Machine-learning estimates, not calculations

## 2H-WS2 (P63/mmc), Si at a site normally held by S immediately neighbouring C on the W sublattice
ML-predicted HSE06 results
remark: shallow levels aren't counted
distance of the -1/-2 level below the conduction band: 0.37 eV

## monoclinic HfO2 (P21/c), vacancy on the Hf sublattice in the first coordination shell of In substituting for Hf
ML-HSE06 results
remark: shallow levels aren't counted
-3/-5 transition level relative to the CBM (downward): 3.25 eV

## 4H-SiC, H_C-N_i pair
ML-estimated HSE06 results
remark: shallow levels aren't counted
E_C − ε(+1/0): 1.89 eV

## alpha-Al2O3, complex of substitutional Nb on the Al site and Fe on the Al sublattice at nearest-neighbour separation
estimated HSE06 results
binding energy (positive if they attract) (Fermi level at mid-gap): 0.9 eV

## cuprite (Cu2O), Mo on Cu's site next to a vacancy of Cu
estimated HSE06 results
binding energy (positive if they attract) (Mo_Cu(+1) + v_Cu(-1) → Mo_Cu–v_Cu(0)): 0.74 eV

## 2H-WSe2, one Mg atom in place of a host W atom paired with F substituting for Se at nearest-neighbour distance
surrogate HSE06 results
remark: shallow levels aren't counted
+1/0 transition level relative to the CBM (downward): 1.42 eV

## α-quartz SiO2, 1NN complex of H at an interstitial site with a single C interstitial
surrogate HSE06 results
fixed-charge binding energy for C_i(0) + H_i(0) → C_i–H_i(0): 3.37 eV

## antiferrodistortive SrTiO3, nearest-neighbor pair of a H_i interstitial and lutetium on the titanium site
ML-predicted HSE06 results
binding energy (positive if they attract) (Lu_Ti(-1) + H_i(+1) → Lu_Ti–H_i(0)): -0.09 eV